Ga4NP3 [Amm2, #38], N diffusion via vacancies, path: the easiest by ML-r2SCAN on a learned potential's paths => diffusion barrier 2.34 eV